Machine-learning estimates, not calculations

compound & theory & remark & result \\
\hline
monoclinic LuNbO$_4$ (22$\bar{1}$) on a tetragonal SrS$_2$ (100) substrate & ML-r2SCAN+rVV10 & - & work of separation per unit area 1.03 J/m^2 \\
orthorhombic Pt$_2$Ge$_3$ (100) on a cubic VIr$_3$ (110) substrate & ML-r2SCAN+rVV10 & - & work of separation per unit area 4.23 J/m^2 \\
cubic LaS (100) on an orthorhombic SrIn$_2$O$_4$ (100) substrate & ML-r2SCAN+rVV10 & this method failed a lab check: work of separation & work of separation per unit area 2.23 J/m^2 \\
orthorhombic Cu$_2$MgSiSe$_4$ (010) on a hexagonal LiNbO$_2$ (0001) substrate & ML-r2SCAN+rVV10 & - & work of separation per unit area 0.52 J/m^2 \\
Fm-3m TiC(100) on P63/mmc Tb(0001) & ML-r2SCAN+rVV10 & - & work of separation per unit area 2.8 J/m^2 \\
Y (0001)/MoSi$_2$ (110) interface & ML-r2SCAN+rVV10 & this method has passed no lab check, and failed one on pairs that react & interface separation energy 3.08 J/m^2 \\
trigonal CaO$_2$H$_2$ (0001) on a tetragonal La$_2$Pd$_2$O$_5$ (110) substrate & ML-r2SCAN+rVV10 & - & work of separation per unit area 0.97 J/m^2 \\
F-43m CdS(110) on Pm-3m Sr3BiN(110) & ML-r2SCAN+rVV10 & - & work of separation per unit area 1.28 J/m^2 \\
Fm-3m Cu(110) on Pnma ThSe2(100) & ML-r2SCAN+rVV10 & this method failed a lab check: work of separation & work of separation per unit area 1.03 J/m^2 \\
P4/nmm ThOSe(001) on I4/mmm La2O2Te(102) & ML-r2SCAN+rVV10 & - & work of separation per unit area 0.55 J/m^2 \\
P63/mmc Tl(10-11) on Pa-3 ZnSe2(110) & ML-r2SCAN+rVV10 & this method failed a lab check: work of separation & work of separation per unit area 1.12 J/m^2 \\
Fm-3m Ni(100) on F-43m BN(110) & ML-r2SCAN+rVV10 & this method failed a lab check: work of separation & work of separation per unit area 2.5 J/m^2 \\